A fitted model's guesses for known or invented materials:

| Formula | Functional | Remark | Electron barrier from the first layer into the second [eV] |
|---|---|---|---|
| In0.9375Ga0.0625As0.375P0.625/Hg0.5625Zn0.4375S on GaAs(001) | ML-HSE06 + spin-orbit coupling | this method failed a lab check | -0.47 |